Crystal	Space group	Case	Functional	Remark	Result
Zr2W3Si	P4332	(111) surface	ML-r2SCAN meta-GGA	-	meta-GGA (r2SCAN) adsorption energy for *O -2.9 eV
Be3CdBi8Se16	Pnma	-	ML-r²SCAN+rVV10	-	bulk modulus B0 41 GPa
SrPd3Rh4O12	Im-3	-	ML-r2SCAN meta-GGA	-	estimated band-gap energy 0.0 eV
La5Ir4Cu	P4/mmm	-	ML-r2SCAN meta-GGA	-	enthalpy of formation -0.6 eV/atom
ScGdAl4	F-43m	(100) surface	ML-r2SCAN meta-GGA	-	workfunction 3.4 eV
Al2CuAg	P4/mmm	-	ML-r2SCAN meta-GGA	-	ρ(300 K) 7 micro-ohm cm
Sr2Mg3Zn10As10	P3c1	-	ML-r²SCANh	-	static dielectric constant κ 23
RbScS2	R-3m	(10-14) surface	ML-r2SCAN meta-GGA	-	valence band maximum below the vacuum level 4.6 eV
Be3Ru on top of HfSiO4, with 2 O/nm² at the interface	-	-	ML-r2SCAN meta-GGA	a learned potential made the glass	rigid work of separation 2.5 J m-2
Pd6PH2	Cmcm	-	ML-r2SCAN meta-GGA	-	average linear thermal expansion coefficient at 300 K 13 10⁻⁶/K
ScGe5	Immm	-	ML-DFT (PBEsol)	-	G 51 GPa
V2AlC (0001)/hexagonal MoS2 (0001) stack	-	-	ML-r²SCAN+rVV10	this method failed a lab check	W_sep 2.3 J m-2
PtS2 monolayer supported on TiSe2	-	-	ML-r²SCAN+rVV10 with HSE06 band edges	this method failed a lab check	ΦBn 1.2 eV
SnPO3Cl3	P-1	(001) surface, from the bulk band edges	ML-r2SCAN meta-GGA	-	valence band maximum below the vacuum level 8.0 eV
In2AuGe2Si3P6	I-42m	temperature: 300	ML-r2SCAN meta-GGA	-	Tr(κL)/3 of the isotopically pure material at 300 K (BTE, r2SCAN functional) 1.0 W/m-K
Sr3In(CN2)2F5	Cm	F diffusion via vacancies, ion charge: -1, path: the easiest	ML-r²SCAN on a learned potential's paths	-	migration energy 0.5 eV
Ta host with Au solute at T = 600 K	-	-	ML-r2SCAN meta-GGA	-	free energy change per solute atom on segregation from the bulk to grain boundaries -0.5 eV
MnP4	P-1	H interstitial (H(i))	ML-r²SCAN with HSE06 band edges	further charges may be stable	(+1/0) defect level above the top of the valence band 0.9 eV
HgAl2SiO6	P21/c	-	ML-r2SCAN meta-GGA	without LO-TO splitting	top zone-centre optical mode 989 1/cm
Hf2Sm2O7/4H-SiC heterojunction	-	-	ML-r²SCAN with hybrid band edges	a learned potential made the glass; this method failed a lab check; 4f levels left out	electron tunneling barrier 0.4 eV
junction between HgxCd1−xTe (x = 0.6875) and Zn0.125Mg0.875S0.0625Te0.9375, coherently strained to (001)-oriented CdTe	-	-	ML-HSE06+SOC	this method failed a lab check	conduction-band offset (second layer minus the first layer) 1.6 eV
Co(0001) on HfO2(001) (baddeleyite structure)	-	-	ML-r²SCAN+rVV10 with HSE06 band edges	-	ΦBn 1.8 eV
glassy 40.3Al2O3–27.7Ta2O5–31.9HfO2 (mol%)	-	-	ML-r²SCAN+rVV10	a learned potential made the glass	formation energy E_f -3.2 eV/atom
YClF2	Pnna	-	ML-r²SCAN+rVV10	-	conduction-band effective mass 2.3 m_0